# Approximate values from a learned model for possibly hypothetical materials

With ML-r²SCAN+rVV10, we obtain for CoSb2Te5 (space group P3) a θ_Debye of 164 K.